A fitted model's guesses for materials that may not exist

* Sn6InCaGe4As12 (P4mm): ML-r²SCAN+rVV10 estimated bandgap 0.00 eV
* Mg-In-Bi compound Mg3InBi8 (P6/mmm): ML-r²SCAN (remark: without LO-TO splitting) highest-frequency Γ mode without LO–TO splitting 203 1/cm
* GaCsGeO4 (Imma), (110) face: ML-r²SCAN ionization energy 5.05 eV
* ZrHfC2O8 (P-1): ML-r²SCAN+rVV10 conduction-band effective mass 2.47 m_e